1. AlPO4 (1 1 -1) (space group P21/c, no. 14): ML-r2SCAN+U IP 8.16 eV
2. NaRa3RuO6 (space group R-3c), at 300 K: ML-r²SCAN κ_lat without phonon-isotope scattering 3.6 W/(m K)